Estimates for ideal, clean interfaces

| formula | functional | separation work [J/m2] |
|---|---|---|
| P63/m Nb3Se4(10-10) on Fd-3m MgCu2(100) | ML-predicted r²SCAN+rVV10 | 1.44 |